These calculated values have been blurred a little, so none is exact.

What does approximate LDA (Quantum ESPRESSO, on a learned potential's structure) give for the segregation energy per defect of a Σ11(113) boundary in Ir with one N interstitial (site 1) per 2-fold supercell? about 0.39 eV.
When a LaTe/AlN(0001) Schottky contact (remark: this method failed its lab check) is treated with approximate r2SCAN with HSE06 band edges, the Schottky barrier height for holes is about 4.90 eV.
Method: approximate dielectric-dependent hybrid + SOC; property: ΔE_c (second layer relative to the first layer); structure: the interface of β-Al0.5In0.5GaO3 with β-Al1.5In0.5O3, pseudomorphic on β-Al1.5In0.5O3(010); value: 0.8 eV.
When a Pt3In/InAlAs2(001) Schottky contact (remark: this method failed its lab check) is treated with approximate r2SCAN with HSE06 band edges, the Schottky barrier height for holes is 1.0 eV.
The value we adopt for the approximate r2SCAN+rVV10 with HSE06 band edges Schottky barrier height for electrons of rock salt-type LiCl(110) covered by CuAu(101) is about 4.0 eV.
Note on Se in place of As or P at the interface of In0.5Al0.5As on InP(001) (1.43×10¹⁴ per cm²): dopant energy on the As sublattice deep inside In0.5Al0.5As, relative to the primary interface site with approximate HSE06 is about 0.12 eV.
We report the approximate r2SCAN+rVV10 with HSE06 band edges ΔE_c (film relative to the substrate) for P213 RuSi(110) on R-3m RbDyS2(10-11) (remark: 4f levels left out) as about -0.4 eV.
The table lists the approximate HSE06 + SOC ΔE_c (second layer relative to the first layer) for the interface of AlSb with Hg0.1875Zn0.8125Te, pseudomorphic on AlSb(110) (remark: this method failed a lab check: barrier for electrons) as about -0.25 eV.
For Ru migration by the vacancy mechanism in Mo (Im-3m, bcc, on Mo's site, paired with a vacancy of Mo), the activation energy for diffusion at the approximate r²SCAN level of theory is 3.6 eV.
Result for Sc replacing Hf neighboring Mg replacing Hf in ferroelectric orthorhombic HfO2, approximate HSE06 level, metastable (2-/3-) triple acceptor level below the conduction band: about 4.4 eV.
Applied to a CuInS2(110)/CeO2(110) stack, approximate r2SCAN+rVV10 gives the work of separation W_sep as about 1.4 J/m^2.
As for P incorporated on Ge or Si sites at the boundary between the Si0.5Ge0.5 layer and the underlying Si(110) (0.6 × 10¹⁴ atoms per square centimeter) (remark: the alloy is an ordered stand-in), the impurity segregation energy (interface minus bulk Si0.5Ge0.5) with approximate r²SCAN comes out at 0.05 eV.
The approximate HSE06 E_bind ((Al_Ti–F_O)^{×} from Al_Ti′ + F_O^{•}, positive = bound) for F replacing O neighboring Al replacing Ti in tetragonal SrTiO3 (I4/mcm, no. 140) (remark: sensitive to the host's soft mode; the perfect host can distort, which the reference lacks) is 0.32 eV.
Note on Hg in W at 750 K: grain-boundary segregation free energy ΔG_seg with approximate r²SCAN is -1.64 eV.
